Machine-learning estimates, not calculations

| Crystal | Functional | Remark | Work of separation [J/m²] |
|---|---|---|---|
| Pt3Sn(111) on NaCl(001) (rock salt structure) | estimated r²SCAN+rVV10 | this method failed a lab check: a work of adhesion's change between two substrates | 0.39 |
| Tl(0001) on In2O3(11−20) (corundum structure) | estimated r²SCAN+rVV10 | this method failed a lab check: a work of adhesion's change between two substrates | 0.79 |